Within ML-r²SCAN+U, Mg3CoO4 (Pmn21) is found to have a Pugh's ductility index (B/G) of 2.66.